Estimates, from a fitted model

For each compound: ML-estimated band-gap energy [eV]; ML-estimated Debye temperature θ_D [K]; ML-estimated melting point [kelvin]; ML-estimated coefficient of thermal conductivity [W/(m K)]
K2Se3Au8: 0.85 122 911 5.9
Cs₅H₃O₁₄S₅: 6.28 196 660 1.0
Zn₀.₅₅Cd₀.₄₅Se: 2.12 222 1469 3.3
Ag₂ZnSi₀.₆Ge₀.₄S₄: 2.83 262 1196 0.48
H₈I₆N₂Os: 1.04 144 530 1.5
PH9AuC3Br3: 2.42 158 374 1.2
GaAg7C3O2: 1.49 204 1056 2.5
C2/c Cd2S8W3: 1.44 253 1463 4.4
Bi₁.₃Sc₀.₇Se₃: 0.55 195 1234 1.0
PbTi(VO4)2: 2.26 368 1348 1.7
Cd₃LaO₁₂Ru₄: 0.26 426 1571 2.6
Fd-3m In2Ta2O7: 2.59 405 1766 2.5
Bi₂CdTe₄: 0.30 157 906 0.9
Ag₆MnNiSe₈Sr₃: 1.24 182 1202 0.42
CeKO₂: 3.02 361 2058 3.0
CeBiSSeO: 0.40 215 1509 0.8